ML-HSE06 gives Mg2ZnSe3O12 [P2/c] a ΔHf of -1.24 eV atom⁻¹.